Surrogate-model predictions for known or invented materials:

With ML-r²SCAN+rVV10 and r²SCAN, we obtain for AlC4N2H4Cl3 (space group C2/c) a highest polar longitudinal optical phonon frequency of 3220 cm-1.